Task: estimate the ML-DFT-r2SCAN result for PbLa2Ta2O9 (lead lanthanum tantalum oxide) (Cmcm).
Answer: ΔE to next CB 0.1 eV

Task: estimate the ML-r2SCAN+rVV10 result for amorphous In17C4S42Te37 (remark: a learned potential made the glass).
Answer: average number of nearest neighbors per atom 3

Q: What does ML-r2SCAN+U shifted to the HSE06 gap give for As4(CrO4)3 (P-1)?
A: The birefringence value (Δn) at λ = 589 nm is 0.08.

Task: estimate the ML-DFT-r2SCAN result for intermetallic TiMoCu (P4/nmm).
Answer: stiffness coefficient c12 129 GPa

Task: estimate the ML-DFT-r2SCAN result for MgRh6N5 (magnesium rhodium nitride) (C2/m).
Answer: interband contribution to ε2 at 0.5 eV 61

Task: estimate the ML-DFT-r2SCAN result for Ni12SiRh3 (P4/mmm).
Answer: smallest principal plasma frequency 4.2 eV

Task: estimate the ML-DFT-r2SCAN result for intermetallic Mg24Al3In3Rh2 (P4/mmm).
Answer: root-mean-square Fermi velocity 7.6 ×10⁵ m/s

Q: What does ML-DFT-r2SCAN give for Ga2GeS4 (Ama2)?
A: The r²SCAN bandgap excluding SOC is 2.5 eV.